1. rhombohedral LaAlO3(11-20)/monoclinic Ta2O5(110) interface: ML-r2SCAN+rVV10 with HSE06 band edges valence offset (film less substrate) 0.19 eV